These calculated values have been blurred a little, so none is exact.

For reference, the approximate r2SCAN+rVV10 with HSE06 band edges conduction band lineup (SiH measured from Bi2Se3) for 1L-SiH/1L-Bi2Se3 is about 2.66 eV.
Within the approximate r2SCAN+rVV10 with HSE06 band edges approximation, the conduction band lineup (PtSeS measured from Mo0.75W0.25S2) for PtSeS on Mo0.75W0.25S2 takes the value about -0.20 eV.
Within the approximate r2SCAN+rVV10 with HSE06 band edges approximation, the conduction band lineup (PtSSe measured from ZrSeS) for 1L-PtSSe/1L-ZrSeS takes the value 0.87 eV.
Approximate r2SCAN+rVV10 with HSE06 band edges puts the conduction band lineup (GaSe measured from WTe2) for 1L-GaSe/1L-WTe2 at about 0.38 eV.
The conduction band lineup (Bi2Te3 measured from GeI2) for Bi2Te3 on GeI2, according to approximate r2SCAN+rVV10 with HSE06 band edges, is about -1.42 eV.
Density functional theory with approximate r2SCAN+rVV10 with HSE06 band edges puts the conduction band lineup (BiTeCl measured from GaSe) for 1L-BiTeCl/1L-GaSe at -2.31 eV.
The approximate r2SCAN+rVV10 with HSE06 band edges prediction for the conduction band lineup (Mo0.25W0.75Te2 measured from PtTeSe) of 1L-Mo0.25W0.75Te2/1L-PtTeSe is 0.78 eV.
Here the conduction band lineup (PtTe2 measured from PtSeS) for 1L-PtTe2/1L-PtSeS (remark: unreliable, as it has next to no gap) is given by approximate r2SCAN+rVV10 with HSE06 band edges as about 0.29 eV.
According to approximate r2SCAN+rVV10 with HSE06 band edges, the conduction band lineup (WTe2 measured from PtTeSe) for 1L-WTe2/1L-PtTeSe equals 0.80 eV.
The approximate r2SCAN+rVV10 with HSE06 band edges value of the conduction band lineup (GeBi2Te4 measured from SnSe2) for 1L-GeBi2Te4/1L-SnSe2 is 0.4 eV.
The entry for 1L-GaGeTe/1L-PbI2 records the approximate r2SCAN+rVV10 with HSE06 band edges conduction band lineup (GaGeTe measured from PbI2) as about 0.66 eV.
Estimated conduction band lineup (Bi2Se3 measured from phosphorene) for 1L-Bi2Se3/1L-phosphorene (remark: unreliable, as it has next to no gap) (approximate r2SCAN+rVV10 with HSE06 band edges): -1.64 eV.
For the conduction band lineup (In2Se3-oct measured from MoO3) for 1L-In2Se3-oct/1L-MoO3 (remark: unreliable, as it has next to no gap), the approximate r2SCAN+rVV10 with HSE06 band edges value is about 1.1 eV.
Next is 1L-HfS2/1L-SnSe (remark: unreliable, as it has next to no gap), where approximate r2SCAN+rVV10 with HSE06 band edges puts the conduction band lineup (HfS2 measured from SnSe) at about -0.95 eV.
Result for 1L-MgBr2/1L-PbI2, approximate r2SCAN+rVV10 with HSE06 band edges level, conduction band lineup (MgBr2 measured from PbI2): about 2.12 eV.
